Wherever a method is named below, the value is a machine-learned estimate of what it would give, not a calculation or measurement. Some random noise has been added.

The ML-predicted HSE06 value of the total binding energy (fully separated minus clustered, neutral charge states throughout) for a vacancy with one P and two Sb on neighbouring lattice sites in germanium is 4.95 eV.
ML-predicted HSE06 puts the pair binding strength (energy by which the neutral pair lies below its separate neutral constituents) for a defect pair in Ge with the S_Ge substitutional defect next to a single Zr interstitial at 2.4 eV.
The ML-predicted HSE06 pair binding energy for a substitutional Cu atom next to a single W atom replacing Ge in germanium (remark: all defects neutral) is 0.56 eV.
The table lists the ML-predicted HSE06 complex binding energy (sum of the two neutral formation energies minus that of the neutral pair) for an interstitial Au atom with a single Mn interstitial as its nearest neighbour in SiGe (F-43m) as 1.2 eV.
The pair binding strength (energy by which the neutral pair lies below its separate neutral constituents) for the 1NN complex of Zr substituting for Si with Fe substituting for Ge in SiGe, ordered as zinc blende (the real alloy is random), according to ML-predicted HSE06, is 1.80 eV.
ML-predicted HSE06 puts the attachment energy (one extra neutral interstitial joining a neutral cluster, positive if bound) for the vacancy-centred B4V cluster in silicon with an interstitial Ta atom attached at 4.6 eV.
